{"compound": "Mg10Cd2Te9Se3", "space_group": "R3m", "system": "carriers: both", "method": "ML-HSE06 with spin-orbit coupling where it matters, over all directions", "average electron effective mass [m_0]": 0.22}
{"compound": "As2MoO8", "space_group": "Cmm2", "method": "ML-r²SCAN+U+rVV10", "average electron effective mass [m_0]": 0.7}
{"compound": "Ba2Pt(OH)8", "space_group": "P2_1/c", "method": "ML-DFT-r2SCAN", "average electron effective mass [m_0]": 3}
{"compound": "MgBeBiRhN6", "space_group": "P1", "method": "ML-DFT-r2SCAN", "average electron effective mass [m_0]": 0.8}